ML-DFT-r2SCAN gives CdZn2Se3 in Cc, no. 9 a vibrational Helmholtz free energy at 100 K of 20 meV/atom.

ML-r²SCAN+U gives Li4Sb2O9 in P-3c1, no. 165 a vibrational Helmholtz free energy at 100 K of 71 meV/atom.

ML-r²SCAN+U predicts that Mg2Cr2O5 in Ima2, no. 46 has a vibrational Helmholtz free energy at 100 K of 75 meV/atom.

ML-DFT-r2SCAN gives EuSbO4 in I41/amd, no. 141 a vibrational Helmholtz free energy at 100 K of 61 meV/atom.

ML-DFT-r2SCAN predicts that Ra3SiO5 in I4/mcm, no. 140 has a vibrational Helmholtz free energy at 100 K of 50 meV/atom.

ML-DFT-r2SCAN predicts that Tm3Ga5O12 in P-1, no. 2 has a vibrational Helmholtz free energy at 100 K of 66 meV/atom.

ML-r²SCAN+rVV10 gives SrMg3Te4 in Cmmm, no. 65 a vibrational Helmholtz free energy at 100 K of 15 meV/atom.

ML-DFT-r2SCAN gives Ti5B6 in Cmmm, no. 65 a vibrational Helmholtz free energy at 100 K of 86 meV/atom.

ML-DFT-r2SCAN predicts that YTaO4 in P2/c, no. 13 has a vibrational Helmholtz free energy at 100 K of 67 meV/atom.

ML-DFT-r2SCAN gives HfAg3Bi4Te4 in Aea2 a vibrational Helmholtz free energy at 100 K of 3 meV/atom.

ML-r²SCAN+rVV10 predicts that In2CoHg5Te6Se4 in P21, no. 4 has a vibrational Helmholtz free energy at 100 K of 7 meV/atom.

ML-DFT-r2SCAN gives Mn2Ag in I4/mmm, no. 139 a vibrational Helmholtz free energy at 100 K of 24 meV/atom.

ML-DFT-r2SCAN gives Lu2AsPO8 in I41/a, no. 88 a vibrational Helmholtz free energy at 100 K of 80 meV/atom.

ML-r²SCAN+U gives MnSnCl6 in R-3, no. 148 a vibrational Helmholtz free energy at 100 K of 26 meV/atom.

ML-r²SCAN+rVV10 predicts that SrP3 in P21/c, no. 14 has a vibrational Helmholtz free energy at 100 K of 40 meV/atom.

ML-DFT-r2SCAN gives C26H16N4O4 in P1, no. 1 a vibrational Helmholtz free energy at 100 K of 199 meV/atom.

ML-r²SCAN+rVV10 predicts that FrY(SeO3)Cl2 in P21/c, no. 14 has a vibrational Helmholtz free energy at 100 K of 41 meV/atom.

ML-r²SCAN+rVV10 predicts that Sn3Se4 in I-43d, no. 220 has a vibrational Helmholtz free energy at 100 K of 10 meV/atom.

ML-r²SCAN+rVV10 gives CuMnAs2S6 in C2, no. 5 a vibrational Helmholtz free energy at 100 K of 33 meV/atom.

ML-r²SCAN+U gives Ba3Sr3TeMoO12 in R3, no. 146 a vibrational Helmholtz free energy at 100 K of 51 meV/atom.

ML-DFT-r2SCAN predicts that NbCu2AsS3O3 in P-1, no. 2 has a vibrational Helmholtz free energy at 100 K of 48 meV/atom.

ML-r²SCAN+rVV10 gives AuAlSe2 in P42/m, no. 84 a vibrational Helmholtz free energy at 100 K of 23 meV/atom.

ML-r²SCAN+rVV10 predicts that Co2TiS6 in C2/m, no. 12 has a vibrational Helmholtz free energy at 100 K of 46 meV/atom.

ML-r²SCAN+U gives Ni2GaPaO6 in R3, no. 146 a vibrational Helmholtz free energy at 100 K of 60 meV/atom.

ML-DFT-r2SCAN gives V5Si3B in P63/mcm, no. 193 a vibrational Helmholtz free energy at 100 K of 60 meV/atom.

ML-r²SCAN+U gives Ba2NbV3Cd3O15 in P321, no. 150 a vibrational Helmholtz free energy at 100 K of 61 meV/atom.

ML-DFT-r2SCAN gives TaFe2Pt8 in C2/m, no. 12 a vibrational Helmholtz free energy at 100 K of 18 meV/atom.

ML-DFT-r2SCAN predicts that IrAlSc in P-6m2 has a vibrational Helmholtz free energy at 100 K of 32 meV/atom.

ML-DFT-r2SCAN predicts that Mo3Pt2 in P4/mbm, no. 127 has a vibrational Helmholtz free energy at 100 K of 25 meV/atom.

ML-DFT-r2SCAN gives YbAu3 in P63/mmc, no. 194 a vibrational Helmholtz free energy at 100 K of 2 meV/atom.

ML-DFT-r2SCAN gives MgGaInS4 in Imma a vibrational Helmholtz free energy at 100 K of 38 meV/atom.

ML-r²SCAN+U predicts that Mg16Sc7Ta8SbO48 in P-1, no. 2 has a vibrational Helmholtz free energy at 100 K of 68 meV/atom.